{"compound": "a-ZnO-WO₃-In₂O₃-Al₂O₃ (molar ratio 57.6:24.7:11.2:6.5)", "method": "ML-r2SCAN with HSE06's shift", "remark": "a learned potential made the glass; this method failed a lab check", "estimated optical gap E_opt from Tauc extrapolation [eV]": 3.68}
{"compound": "CuGa₂SbTe₂", "space_group": "I-4m2", "method": "ML-r2SCAN+rVV10", "average linear thermal expansivity at T = 300 K [ppm/°C]": 8.0}
{"compound": "ML PtTe₂ contacted by ZrTe₂", "method": "ML-r2SCAN+rVV10", "unrelaxed work of adhesion [J/m²]": 0.26}
{"compound": "TmAgTe₂", "space_group": "P-3m1", "method": "ML-r2SCAN+rVV10", "valence-band hole effective mass [m0]": 0.318}